Estimates, from a fitted model

Columns: ML-estimated enthalpy of formation [eV per atom]; ML-estimated atomic volume Ω [Å³]; ML-estimated θ_D [kelvins]; ML-estimated linear thermal expansion coefficient [ppm/K]
CuH<sub>4</sub>S<sub>4</sub>O<sub>15</sub> | -1.34 11.27 333 18
FeTe3 | -0.15 24.9 246 15
Ru<sub>3</sub>Ga | -0.10 13.90 348 10
SrH<sub>4</sub>Br<sub>2</sub>O<sub>2</sub> | -1.55 15.21 239 27
TaSe1.97Te0.03 | -0.89 22.0 198 11
TaAu<sub>2</sub> | -0.11 16.82 240 10
LiN8 | 0.34 12.05 324 44
orthorhombic Ga<sub>2</sub>Ir<sub>3</sub> (No. 36) | -0.32 14.24 280 9
VGe3 | -0.12 15.74 436 13
Cs<sub>2</sub>Zn<sub>6</sub>O<sub>7</sub> | -1.74 14.83 326 14
Br<sub>2</sub>Ge<sub>2</sub>O | -0.89 25.9 161 23
Lu<sub>2</sub>Pb<sub>2</sub>O<sub>7</sub> | -2.30 13.20 355 10
NiAg<sub>3</sub> | 0.13 15.47 253 17
K<sub>3</sub>NaO<sub>2</sub> | -1.32 19.40 320 30
Sr2CdI6 | -1.53 39.5 127 28
AsF<sub>3</sub> (arsenic(III) fluoride) | -2.19 16.48 186 36
Cs<sub>2</sub>KCeCl<sub>6</sub> | -2.48 36.3 167 27
K<sub>4</sub>ZnF<sub>6</sub> | -2.93 16.75 318 28
Bi<sub>2</sub>O<sub>7</sub>Sn<sub>2</sub> | -1.66 13.36 406 8
SrY | 0.00 42.6 181 18
La2Zr0.4Hf1.6O7 (Fd-3m) | -3.88 14.17 461 9
orthorhombic SrBi (No. 43) | -0.95 37.6 155 18
orthorhombic CeZn<sub>3</sub> (No. 62) | -0.36 19.87 257 17
Ti4Se | -0.57 16.72 360 11
SrS<sub>6</sub> | -0.68 24.7 224 21
YScF<sub>6</sub> | -4.29 17.29 407 -2.8
Cl<sub>2</sub>O<sub>2</sub> | -0.15 21.2 151 45
SrTe<sub>2</sub> | -1.29 34.6 197 18
BaGe5O11 | -2.16 13.27 427 5.5
La<sub>5</sub>Co<sub>2</sub> | -0.12 29.1 153 13
Ru<sub>2</sub>N<sub>2</sub>O | -0.18 10.56 451 6.4
GdAgBiI<sub>3</sub>Cl<sub>4</sub> | -1.24 32.3 133 23